Estimates, from a fitted model

Columns: ML-estimated atomic volume Ω [Å³ per atom]; ML-estimated point of fusion [K]; ML-estimated Young modulus [gigapascals]
ZnP2Si12Se7: 22.8, 1139, 61
BaMg2N2 [P-3m1]: 15.91, 1596, 150
LiP3H2C4O4 [P21/c, No. 14]: 13.18, 569, 25
B2GeO8Pr2: 11.50, 1687, 180
C4Li5Br3: 17.14, 776, 30
Rb3Na2SnAs3: 31.7, 944, 30
Ba2PClO4: 18.29, 1769, 67
NaGaC2O6: 10.10, 1068, 110